Surrogate-model predictions

Calculations on the nearest-neighbour configuration of F at an interstitial site and O occupying one Zr site in HfZrO4 (Pc) (an ordered alloy) with estimated HSE06 yield a binding energy with pair and constituents neutral of 1.56 eV. With ML-HSE06, we obtain for the As_S-La_Mo pair in bulk 2H-MoS2 a neutral complex dissociation energy of 0.73 eV.